Q: What does ML-r2SCAN meta-GGA give for Zr3Ru3Ir4 (P-42m)?
A: The shear modulus is 117 GPa.

Q: What does ML-r2SCAN meta-GGA give for CdZn₃Mg₂₀Te₂₄ (P4/mmm, #123)?
A: The shear modulus is 26 GPa.

Task: estimate the ML-r2SCAN meta-GGA result for TaHfP (Pnma, #62).
Answer: shear modulus 115 GPa

Task: estimate the ML-r2SCAN meta-GGA result for HfCdGaBi2 (Amm2).
Answer: shear modulus 25 GPa